Estimates, from a fitted model

Columns: ML-estimated nanoindentation hardness [gigapascals]; ML-estimated enthalpy of formation ΔH_f [eV atom⁻¹]; ML-estimated melting point [K]; ML-estimated compression modulus [GPa]
YNO4: 2.29 -1.79 1192 89
Al3RbAs2Se2: 3.32 -0.95 1456 36.9
Ga3Cd (#221): 1.11 0.00 408 53
NiSr2: 1.07 -0.05 834 18.9
Ti2Al0.8Sn0.2C: 5.4 -0.76 2175 144
Lu0.9Ho0.1BO3: 8.9 -3.38 1966 163
Cu0.92Ag0.08Al3P2Se2: 4.59 -0.76 1639 78
Ag0.4Fe0.4Cr0.18Pd0.02: 2.56 0.19 1227 112
Ti0.7Nb0.3C: 31.9 -0.93 3212 260
H4AlN3: 2.20 -0.47 589 25.9
RbH2AsO4: 1.41 -1.54 723 25.4
Ge0.14Sn0.86Bi2Te4 (#166): 0.60 -0.25 850 34.0
Pt1.899Ir0.012Fe1.1Ni0.962Cu0.027: 2.88 -0.22 1616 221
Pm1.96F0.04O3: 7.3 -3.80 2542 143
S0.4Fe0.24Ni0.16Sb0.2: 4.08 -0.45 1161 95
Y0.7Tb0.3H1.9: 3.73 -0.77 1576 81
TbK9Te6: 0.59 -1.26 1203 17.4
Re2.99Ru0.01B: 16.8 -0.22 2664 374
V2Cd3Fe3P5O13: 7.4 -1.95 1430 98
Tl4PbTe2.97Se0.03: 1.09 -0.31 895 29.0
Er0.05Tl1.95SnAs2S6 (#147): 0.449 -0.36 749 24.8
Ta0.8V0.2C: 34.5 -0.69 3522 330
SnK8O6: 1.57 -1.60 1147 39.2
Fe8Au5: 2.45 0.06 1421 137
ScMnAl5ZnFeNi: 7.0 -0.43 1331 114
ScRh3B0.1C0.9: 5.0 -0.58 1738 226
ZnSbPt: 2.99 -0.47 1325 123
Rh3TbP: 5.1 -0.98 1796 172
RhHg: 1.64 0.00 1336 156
PrOs2.46Si0.54C (#63): 10.1 -0.36 2247 213
ScRh3B0.2C0.8: 5.6 -0.62 1735 225
AsPdO (#198): 7.2 -0.77 1160 131